Calculated results with some random noise added

We ran approximate HSE06 on the N_P-O_P pair in zinc-blende InP and found that its binding energy with pair and constituents neutral is 0.14 eV.
We ran approximate HSE06 on a single Ga interstitial with Cd substituting for Ga as its nearest neighbour in wurtzite GaN and found that its energy gain upon Cd_Ga(-1) + Ga_i(+1) → Cd_Ga–Ga_i(0) is 0.8 eV.
When H at an interstitial site and S occupying one O site side by side in β-Ga2O3 is calculated with approximate HSE06, the binding energy (positive if they attract) (between neutral defects) is 0.05 eV.
We ran approximate HSE06 on F on the O sublattice with Ge on the Zr sublattice as its nearest neighbour in monoclinic ZrO2 and found that its binding energy (Fermi level at mid-gap) is 0.18 eV.
When Mg hopping via vacancies in HfO2 (space group P21/c) (monoclinic, on Hf's site, paired with a vacancy of Hf, charge -6) is calculated with approximate r2SCAN (remark: The guest and the vacancy have formal charges of one sign, so they may repel, and be kept together only by the definition), the activation energy for migration (along [0 0 1]) is 2.12 eV.
When a carbon self-interstitial neighboring a vanadium atom occupying a silicon lattice site in 4H-silicon carbide is calculated with approximate HSE06, the binding energy of the complex (neutral pair from neutral constituents, energy cost of separating the pair) is 2.17 eV.
We ran approximate r2SCAN on Cl(i) carrying total charge -1 in CdTe (space group F-43m) (zinc-blende) and found that its diffusion barrier (in all three dimensions) is 0.45 eV.
We ran approximate HSE06 on a complex of an Al atom occupying a Si site and a H interstitial in silicon and found that its binding energy for all-neutral constituents is 1.78 eV.
We ran approximate HSE06 on Ga on Si's site next to Ge on Si's site in α-quartz SiO2 and found that its stabilization energy of the pair in Ga_Si(-1) + Ge_Si(0) → Ga_Si–Ge_Si(-1) is 0.02 eV.
When Ni_int^+1 in ZnSe (zinc-blende, unpaired electrons: 1) is calculated with approximate r2SCAN (remark: The search reached its limit of time before it had tried every likely hop, so a lower path is likelier than usual), the energy barrier for diffusion (excluding formation) (in all three dimensions) is 0.07 eV.
We ran approximate HSE06 on Li occupying one Al site paired with one Ga atom in place of a host Al atom at nearest-neighbour distance in w-AlN and found that its complex binding energy, Ga_Al(0) + Li_Al(-2) → Ga_Al–Li_Al(-2) is 0.03 eV.
We ran approximate r2SCAN on interstitial Br atoms in the -1 charge state in BN (zinc-blende) and found that its long-range migration barrier (in all three dimensions) is 4.34 eV.
When the F_O substitutional defect as a nearest neighbour of a single N atom replacing O in theta-Al2O3 is calculated with approximate HSE06, the +2/+1 level relative to the VBM is 0.35 eV.
We ran approximate HSE06 on Si occupying one Sc site as a nearest neighbour of the O monovacancy in C-type Sc2O3 and found that its energy released by the reaction Si_Sc(+1) + v_O(0) → Si_Sc–v_O(+1) is 0.29 eV.
We ran approximate HSE06 on carbon in place of one nitrogen atom in orthorhombic Si2N2O and found that its thermodynamic charge transition level (+1/0) from the valence band is 0.02 eV.
When Si substituting for In paired with a vacant In site in bixbyite In2O3 is calculated with approximate HSE06 (remark: the host may rearrange around Si_In–v_In(+2); the host may rearrange around Si_In–v_In(+1)), the +2/+1 level relative to the VBM is 1.08 eV.
We ran approximate HSE06 on B_i in the +3 charge state in Y2O3 (space group Ia-3) (bixbyite) and found that its rate-limiting migration barrier (in all three dimensions) is 2.64 eV.
When tantalum replacing a hafnium atom paired with an extra, interstitial oxygen atom in HfZrO4 (space group Pc) (an ordered alloy) is calculated with approximate HSE06, the binding energy (positive if they attract) (Ta_Hf(0) + O_i(-2) → Ta_Hf–O_i(-2)) is 0.13 eV.
When a single Sn atom replacing In adjacent to Sn substituting for In in InGaZnO4 (space group P2/m) (an ordered alloy) is calculated with approximate HSE06, the binding energy (positive if they attract) (between neutral defects) is -1.12 eV.
When Ag on Zn's site next to Mg on Zn's site in wurtzite ZnO is calculated with approximate HSE06, the energy of the +1/0 transition above the valence band top is 0.8 eV.
We ran approximate r2SCAN on Fe atom at an interstitial site, q = +3 in LaAlO3 (space group R-3c) (rhombohedral, unpaired electrons: 3) and found that its migration barrier (along [1 2 -1]) is 1.8 eV.
When a complex of C occupying one As site and C on the As sublattice at nearest-neighbour separation in CuAu-I ordered InGaAs2 (an ordered alloy) is calculated with approximate HSE06 (remark: the host may rearrange around C_As–C_As(0)), the E_B (neutral) is 0.14 eV.